{"formula": "Ba2In2(B2O5)(BO3)2", "sg": "C2/c", "case": "at 300 K", "xc": "ML-r2SCAN", "lattice thermal conductivity (c) [W/(m K)]": 1.68}
{"formula": "orthorhombic Ba2CrO5", "sg": "Pna2_1, #33", "case": "at 300 K", "xc": "ML-r2SCAN", "four phonon percent of heat carrying phonons scattering": 15.9}
{"formula": "TiO2 (101) (I4_1/amd)/Bi4Si3O12 (110) (I-43d)", "xc": "ML-r2SCAN+rVV10", "shortest distance across [Å]": 1.88}
{"formula": "DyGe2Ga2", "sg": "I4/mmm", "xc": "ML-r2SCAN", "volume [Å³/atom]": 19.9}
{"formula": "orthorhombic Fr6Al2As11", "sg": "Pmmm, #47", "xc": "ML-r2SCAN+rVV10", "electron mass (along c) [m_e]": 1.34}
{"formula": "TiMn6W5", "sg": "Immm", "xc": "ML-r2SCAN", "rms Fermi velocity [×10⁵ m/s]": 3.22}
{"formula": "tetragonal Y3Sc2Ti2Co", "sg": "P4/mmm, #123", "xc": "ML-r2SCAN", "width of hyperbolic range [eV]": 0.000}
{"formula": "tetragonal Ag2InAlSe4", "sg": "I-4, #82", "case": "Fe_In", "xc": "ML-r2SCAN+rVV10 with HSE06 band edges", "remark": "further charges may be stable", "transition level below conduction band (0/-1) [eV]": 0.69}
{"formula": "tetragonal SrTiSn2Si", "sg": "I4mm, #107", "xc": "ML-r2SCAN", "lowest plasmon [eV]": 13.8}
{"formula": "hexagonal TiMo2AlC2", "sg": "P6_3/mmc, #194", "xc": "ML-r2SCAN", "Young's modulus [GPa]": 348}
{"formula": "orthorhombic La2ZnO4", "sg": "Cmce, #64", "case": "at 300 K", "xc": "ML-r2SCAN", "lattice thermal conductivity (c) [W/(m K)]": 2.88}
{"formula": "trigonal ScAu2ZnSi", "sg": "P3m1, #156", "xc": "ML-r2SCAN", "absorption of a small sphere in water (700 to 1350 nm) [μm²/μm³]": 5.82}
{"formula": "NbMo2Pd", "sg": "Ama2", "xc": "ML-r2SCAN", "cohesive energy [eV/atom]": 5.53}
{"formula": "tetragonal K2OsO2Br4", "sg": "I4/mmm, #139", "xc": "ML-r2SCAN+rVV10 shifted to the HSE06 gap", "refractive index at 589 nm (across c)": 2.02}
{"formula": "monoclinic Y3BaSn3", "sg": "C2/m, #12", "xc": "ML-r2SCAN", "states at Fermi level with spin-orbit coupling [per eV per atom]": 0.543}
{"formula": "Tl2SOF4", "sg": "Cmcm", "xc": "ML-r2SCAN+rVV10 shifted to the HSE06 gap", "refractive index at long wavelengths": 1.83}